Compound & Theory & Remark & Conduction band step from the first layer to the second layer [eV] \\
\hline
YScO3/SrSnO3 on LSAT(001) & an ML model of a dielectric-dependent hybrid with spin–orbit coupling & this method failed a lab check & -2.88 \\